Machine-learning estimates, not calculations

| Formula | Space group | System | Functional | Remark | Result |
|---|---|---|---|---|---|
| Si2N2O | Cmc21 | Al on Si's site next to interstitial Cu | ML-HSE06 | shallow levels aren't counted | transition level below conduction band (0/-2) 1.16 eV |
| alpha-Al2O3 | - | Li_i-Zn_Al | ML-HSE06 | shallow levels aren't counted | transition level above valence band (+1/0) 0.59 eV |
| YF3 | Pnma | Pt migration by the interstitial mechanism, orthorhombic, charge 0 | estimated r2SCAN | - | migration barrier 1.14 eV |
| cubic CaF2 | - | vanadium at an interstitial site paired with a calcium vacancy defect | ML-estimated HSE06 | shallow levels aren't counted | transition level above valence band (+1/0) 1.34 eV |
| α-quartz SiO2 | - | Sr_Si-F_O | ML-estimated HSE06 | shallow levels aren't counted | transition level above valence band (-1/-3) 7.35 eV |
| 2H-AlN | - | Zr_Al-K_Al | surrogate HSE06 | shallow levels aren't counted | transition level above valence band (0/-1) 1.53 eV |
| zinc-blende Si0.5Ge0.5 | F-43m | P_Si-B_Ge, an ordered alloy | ML-HSE06 | - | binding energy (positive if they attract) (between neutral defects) 1.33 eV |
| zinc-blende CdTe | F-43m | F_i-Vac_Cd | surrogate HSE06 | - | binding energy (positive if they attract) (v_Cd(0) + F_i(+1) → v_Cd–F_i(+1)) 0.7 eV |
| rutile GeO2 | - | Cr_i-N_O | surrogate HSE06 | - | binding energy (positive if they attract) (between neutral defects) 2.24 eV |
| ZrO2 | P42/nmc | C migration by the interstitial mechanism, tetragonal, charge -2 | ML-estimated r2SCAN | - | migration barrier 1.51 eV |
| wurtzite GaN | P63mc | Hf on Ga's site next to interstitial N | ML-HSE06 | - | binding energy (positive if they attract) (Hf_Ga(+1) + N_i(+1) → Hf_Ga–N_i(+2)) -0.49 eV |
| C-type Y2O3 | - | Zr_Y-C_O | estimated HSE06 | - | binding energy (positive if they attract) (Fermi level at mid-gap) 0.27 eV |
| β-Si3N4 | P6_3/m | O_i-Ta_Si | ML-estimated HSE06 | - | binding energy (positive if they attract) (Ta_Si(-1) + O_i(-2) → Ta_Si–O_i(-3)) 0.2 eV |
| rutile SnO2 | P42/mnm | Sr on Sn's site next to interstitial Na | ML-estimated HSE06 | shallow levels aren't counted | transition level above valence band (0/-1) 0.83 eV |
| diamond-cubic Ge | Fd-3m | Zr_Ge-Ga_Ge | surrogate HSE06 | - | binding energy (positive if they attract) (Ga_Ge(-1) + Zr_Ge(0) → Ga_Ge–Zr_Ge(-1)) -0.03 eV |
| ordered Hf0.5Zr0.5O2 | Pc | Sr_Hf-Al_Zr, an ordered alloy | surrogate HSE06 | - | binding energy (positive if they attract) (Al_Zr(-1) + Sr_Hf(0) → Al_Zr–Sr_Hf(-1)) 1.31 eV |
| 2H-MoS2 | - | Co_i-Sn_Mo | surrogate HSE06 | shallow levels aren't counted | transition level above valence band (0/-1) 0.22 eV |
| monoclinic HfO2 | P2_1/c | Ta_Hf-Na_Hf | ML-estimated HSE06 | - | binding energy (positive if they attract) (Na_Hf(-3) + Ta_Hf(0) → Na_Hf–Ta_Hf(-3)) 0.21 eV |
| zircon-type HfSiO4 | - | Zn_Hf-Sr_Si | ML-predicted HSE06 | - | binding energy (positive if they attract) (between neutral defects) 2.29 eV |
| Si-I | - | vanadium at an interstitial site paired with a monovacancy | surrogate HSE06 | shallow levels aren't counted | transition level above valence band (0/-1) 0.76 eV |
| TiO2 | I4_1/amd | vacancy-assisted diffusion of substitutional arsenic on oxygen sites, anatase, q = +1 | estimated r2SCAN | - | migration barrier 2.22 eV |
| C | Fd-3m | Li_i-F_i | surrogate HSE06 | - | binding energy (positive if they attract) (F_i(-1) + Li_i(+1) → F_i–Li_i(0)) 2.02 eV |
| ZnS | F-43m | Ge migration by the interstitial mechanism, zinc-blende, charge +2 | estimated r2SCAN | - | migration barrier 0.89 eV |
| ZnSe | F-43m | ruthenium interstitial migration, zinc-blende, q = 0 | ML-estimated r2SCAN | - | migration barrier 0.94 eV |
| cubic BAs | - | N_i-Re_B | ML-estimated HSE06 | - | binding energy (positive if they attract) (Fermi level at mid-gap) 1.45 eV |
| h-BN | P63/mmc | As on B's site next to B on N's site | ML-predicted HSE06 | shallow levels aren't counted | transition level above valence band (-1/-2) 5.14 eV |
| hexagonal La2O3 | P-3m1 | Vac_O-Nb_La | surrogate HSE06 | shallow levels aren't counted | transition level above valence band (-1/-2) 4.81 eV |
| ZnO | P6_3mc | vacancy-assisted diffusion of substitutional phosphorus on zinc sites, wurtzite, q = +1 | surrogate r2SCAN | - | migration barrier 2.6 eV |
| BeO | P6_3mc | vanadium interstitial migration, wurtzite, q = 0 | surrogate HSE06 | - | migration barrier 1.53 eV |
| zinc-blende InP | F-43m | O_i-Ba_In | estimated HSE06 | - | binding energy (positive if they attract) (Ba_In(+1) + O_i(0) → Ba_In–O_i(+1)) 0.54 eV |
| periclase (MgO) | - | Be_i-B_Mg | surrogate HSE06 | shallow levels aren't counted | transition level below conduction band (+3/+1) 2.65 eV |